glassy Te-La (17 at.% La, balance Te)
functional: ML-r²SCAN
remark: a learned potential made the glass
static relative permittivity ε_r: 32.6

glassy AlZrHfYON (18.7 at.% Al, 13.7 at.% Zr, 7.5 at.% Hf, 1.7 at.% Y, 29.2 at.% O and 29.2 at.% N)
functional: ML-r²SCAN
remark: a learned potential made the glass
static relative permittivity ε_r: 19.2

glassy hafnium lanthanum lutetium oxide (La/(Hf+La+Lu) = 0.35, Lu/(Hf+La+Lu) = 0.12)
functional: ML-r²SCAN
remark: a learned potential made the glass
static relative permittivity ε_r: 20.7

glassy yttrium tantalum oxide (Ta/(Y+Ta) = 0.27)
functional: ML-r²SCAN
remark: a learned potential made the glass
static relative permittivity ε_r: 19.7

glassy aluminum silicon zirconium oxide (Si/(Al+Si+Zr) = 0.32, Zr/(Al+Si+Zr) = 0.13)
functional: ML-r²SCAN
remark: a learned potential made the glass
static relative permittivity ε_r: 8.1

glassy hafnium aluminum niobium oxide (Al/(Hf+Al+Nb) = 0.38, Nb/(Hf+Al+Nb) = 0.19)
functional: ML-r²SCAN
remark: a learned potential made the glass
static relative permittivity ε_r: 16.0

glassy silicon potassium boron oxide (K/(Si+K+B) = 0.27, B/(Si+K+B) = 0.06)
functional: ML-r²SCAN
remark: a learned potential made the glass
static relative permittivity ε_r: 5.28

glassy Se-Al-As (18 at.% Al and 14 at.% As, balance Se)
functional: ML-r²SCAN
remark: a learned potential made the glass
static relative permittivity ε_r: 9.9

amorphous Ga88B7Sn5 oxide
functional: ML-r²SCAN
remark: a learned potential made the glass
static relative permittivity ε_r: 10.9

glassy Se-Ba-Ge (29 at.% Ba and 24 at.% Ge, balance Se)
functional: ML-r²SCAN
remark: a learned potential made the glass
static relative permittivity ε_r: 16.3

glassy phosphorus aluminum sodium zirconium oxide (Al/(P+Al+Na+Zr) = 0.33, Na/(P+Al+Na+Zr) = 0.22, Zr/(P+Al+Na+Zr) = 0.08)
functional: ML-r²SCAN
remark: a learned potential made the glass
static relative permittivity ε_r: 6.44

glassy silicon barium aluminum oxide (Ba/(Si+Ba+Al) = 0.35, Al/(Si+Ba+Al) = 0.08)
functional: ML-r²SCAN
remark: a learned potential made the glass
static relative permittivity ε_r: 8.8

glassy S-Sb-As-Ge (27 at.% Sb, 18 at.% As and 5 at.% Ge, balance S)
functional: ML-r²SCAN
remark: a learned potential made the glass
static relative permittivity ε_r: 15.7

glassy silicon gallium magnesium tin oxide (Ga/(Si+Ga+Mg+Sn) = 0.24, Mg/(Si+Ga+Mg+Sn) = 0.09, Sn/(Si+Ga+Mg+Sn) = 0.05)
functional: ML-r²SCAN
remark: a learned potential made the glass
static relative permittivity ε_r: 5.93

glassy SiLaON (29.1 at.% Si, 13.1 at.% La, 17.9 at.% O and 39.9 at.% N)
functional: ML-r²SCAN
remark: a learned potential made the glass
static relative permittivity ε_r: 14.6

glassy SiN2.125 (mass density 3.016 g cm⁻³)
functional: ML-r²SCAN
remark: a learned potential made the glass
static relative permittivity ε_r: 8.4